Surrogate-model predictions

compound  theory  remark  work of separation (WoS) [J/m^2]
V₃Sb (110) on a SrMg (110) substrate  ML-estimated r²SCAN+rVV10  -  2.2
Pnma PdSi(011) on P63/mmc Li3P(10-10)  ML-estimated r²SCAN+rVV10  this method failed a lab check: work of separation  1.2
Pm-3m TbMg(111) on Pm-3m YMg(110)  ML-estimated r²SCAN+rVV10  -  1.8
ScAl₃ (100) on a RuAs₂ (101) substrate  ML-estimated r²SCAN+rVV10  this method failed a lab check: work of separation  2.6
Fd-3m LaNi2(110) on Pm-3m Pd3Sn(111)  ML-estimated r²SCAN+rVV10  -  2.9
Ti (0001) on a LaH₂ (111) substrate  ML-estimated r²SCAN+rVV10  -  2.3
ZrW₂ (110) on a GdGaO₃ (001) substrate  ML-estimated r²SCAN+rVV10  this method failed a lab check: work of separation  3.2
Im-3m W(111) on Pm-3m BaMoO3(110)  ML-estimated r²SCAN+rVV10  -  2.4
Al (111) on a Cr₃C₂ (001) substrate  ML-estimated r²SCAN+rVV10  -  3.9
SrTl (100) on a CuPN₂ (101) substrate  ML-estimated r²SCAN+rVV10  this method failed a lab check: work of separation  2.7
Pm-3m ZrRu(100) on P212121 KAs(001)  ML-estimated r²SCAN+rVV10  this method failed a lab check: work of separation  2.7
PtGe (001) on a ZnGeN₂ (010) substrate  ML-estimated r²SCAN+rVV10  this method failed a lab check: work of separation  2.2